Estimates, from a fitted model

For each compound: ML-estimated linear thermal expansion coefficient [10⁻⁶/K]; ML-estimated tensile modulus [GPa]; ML-estimated melting temperature [K]; ML-estimated formation energy [eV atom⁻¹]; ML-estimated bulk modulus [GPa]
ScHS2 is 12.8, 51, 1102, -1.4, 34
Pb0.7Cd0.3Te is 19.2, 51, 1046, -0.38, 37
TePbO4 is 11.1, 88, 1266, -1.2, 78
Mg2CuN2 is 13.9, 143, 1436, -0.52, 100
Be0.92F0.08Pd0.95As is 12.8, 95, 1208, -0.44, 120
TiSr2OF6 is 14.9, 88, 1256, -3.9, 62
La5AgSn3S14 is 12.0, 73, 1456, -1.6, 65
La1.9Eu0.1O2S is 10.5, 130, 2257, -3.6, 100
Zn4.42GaSn0.58O7 is 6.1, 140, 1856, -1.9, 150
Ho3Zr2Nb3O16 is 8.3, 180, 2156, -3.5, 160
YGe6 is 13.8, 111, 862, -0.24, 76
TbZr0.45Pt2.55 is 10.4, 180, 2193, -1.1, 170
Er2.63Ca2.37Ge4 is 14.0, 106, 1749, -0.8, 67
Cu0.56Ni0.44O is 10.8, 158, 1597, -1.0, 140
HoPS4 is 11.2, 53, 1292, -1.2, 46
Hf4InN3 is 8.4, 269, 2607, -1.5, 210
Hg0.95Zn0.05S is 10.1, 38.9, 962, -0.29, 46
ZnCdSi2O6 is 7.8, 153, 1513, -2.5, 120
Mo2HfSn3O14 is 5.4, 135, 1492, -2.2, 100
HfInWC (P63/mmc) is 7.9, 236, 2223, -0.45, 190
Nb0.71Fe0.29 is 7.8, 209, 1822, -0.04, 200
Mg1.028Mn0.964Ca0.006Al0.002Si0.7Sn0.3O4 is 8.2, 150, 1705, -2.7, 130
Y2SnMoO7 is 7.9, 196, 1947, -2.9, 170
Cu2Ge (Pn-3m) is 18.2, 100, 966, -0.01, 120